Output of a DFT surrogate for possibly hypothetical materials:

According to ML-r2SCAN, quasi-harmonic to first order, rhombohedral Y6MoO12 [R-3] has a mean linear thermal expansion at 300 K by r2SCAN of 8.8 10⁻⁶/K.
At the ML-r2SCAN, quasi-harmonic to first order level, orthorhombic Sc3Ti2InB2C [Cmmm] shows a mean linear thermal expansion at 300 K by r2SCAN of 7.9 10⁻⁶/K.
At the ML-r2SCAN, quasi-harmonic to first order level, Fe3Zn [Pm-3m] shows a mean linear thermal expansion at 300 K by r2SCAN of 12.8 10⁻⁶/K.
At the ML-r2SCAN, quasi-harmonic to first order level, tetragonal SrCoB [P4/nmm] shows a mean linear thermal expansion at 300 K by r2SCAN of 11.7 10⁻⁶/K.
According to ML-r²SCAN, cubic SnRh3 [Pm-3m] has a mean linear thermal expansion at 300 K of 10.4 ppm/K.
At the ML-r2SCAN+rVV10, quasi-harmonic to first order level, Bi2CuScS5 [Cmc21] shows a mean linear thermal expansion at 300 K by r2SCAN of 12.2 10⁻⁶/K.
At the ML-r²SCAN level, HoYO2(O2) [Cm] shows a mean linear thermal expansion at 300 K of 6.7 ppm/K.
According to ML-r2SCAN, quasi-harmonic to first order, triclinic SrSi2O5 [P-1] has a mean linear thermal expansion at 300 K by r2SCAN of 9.2 10⁻⁶/K.
At the ML-r²SCAN level, hexagonal Mn3Bi [P63/mmc] shows a mean linear thermal expansion at 300 K of 19.6 ppm/K.
At the ML-r2SCAN, quasi-harmonic to first order level, hexagonal Hf2NbZn6 [P6/mmm] shows a mean linear thermal expansion at 300 K by r2SCAN of 11.2 10⁻⁶/K.
According to ML-r²SCAN, FeMg [P4/mmm] has a mean linear thermal expansion at 300 K of 15.7 ppm/K.
At the ML-r2SCAN, quasi-harmonic to first order level, orthorhombic PaTi3In3Ge4 [Cmcm] shows a mean linear thermal expansion at 300 K by r2SCAN of 13.4 10⁻⁶/K.